Surrogate-model predictions

compound; method; remark; work of separation [J m-2]
half-Heusler LiZnN(110)/cubic PbSe(110); ML-r2SCAN+rVV10; -; 0.9
bcc Ta(100)/monoclinic SrBi₂O₄(100); ML-r2SCAN+rVV10; this method failed a lab check: work of separation; 2.1
cubic YPd₃(100)/rhombohedral NaYS₂(101̄4); ML-r2SCAN+rVV10; this method failed a lab check: work of separation; 1.6
tetragonal Ag₂BaGeS₄(001)/cubic PbTe(110); ML-r2SCAN+rVV10; -; 0.5
Os(0001) deposited on Ca-terminated orthorhombic perovskite-type CaSnO₃(010); ML-r2SCAN+rVV10; this method failed a lab check: a work of adhesion's change between two substrates; 1
L12 HfIr₃(100)/B₂₇-TiB(001); ML-r2SCAN+rVV10; -; 5.8
tetragonal CoPt(101)/tetragonal Zr₂Ni(211); ML-r2SCAN+rVV10; -; 4.5
D03 Fe₃Si(100)/cubic Co₂MnSi(111); ML-r2SCAN+rVV10; -; 4.8
TaN(112̄0) (P6̄2m)/orthorhombic ZrSi(001); ML-r2SCAN+rVV10; -; 2.7
hexagonal Ti(0001)/orthorhombic W₂C(010); ML-r2SCAN+rVV10; -; 5.7
L12 CuAu₃(110)/cubic ZnAl₂O₄(110); ML-r2SCAN+rVV10; this method failed a lab check: work of separation; 1.4
bcc Li(110)/orthorhombic TiGe₂(010); ML-r2SCAN+rVV10; -; 1.6
Im-3m Na(100) on Pnma GaO2H(100); ML-r2SCAN+rVV10; this method failed a lab check: work of separation; 0.6
P4/nmm Ta2Se(001) on Fd-3m Bi2Ir2O7(100); ML-r2SCAN+rVV10; -; 0.5
P42/mnm NiF2(100) on Immm Na2PtO2(010); ML-r2SCAN+rVV10; -; 1.1
La(001) on ZrO2-ended BaZrO3(001) (cubic perovskite structure); ML-r2SCAN+rVV10; this method failed a lab check: a work of adhesion's change between two substrates; 1.7